# Output of a DFT surrogate (not first-principles results)

an ML model of a dielectric-dependent hybrid + SOC predicts that Ca0.5Pb0.5ZrO3/Ba0.5Pb0.5TiO3 on KTa0.75Nb0.25O3(001) (remark: this method failed a lab check) has an electron barrier from the first layer into the second of -2.01 eV.

ML-r²SCAN gives TaNb6Al [R-3m] a phonon-limited resistivity at 300 K of 47 μΩ cm.

ML-r²SCAN gives crystalline Ag3Ti on amorphous SiO2 (remark: a learned potential made the glass) a unrelaxed work of separation of 1.08 J/m².

ML-r²SCAN gives V_Li⁰ in rhombohedral In₃Ca₄Li [R32] (in the lithium-rich limit) a formation energy of 0.74 eV.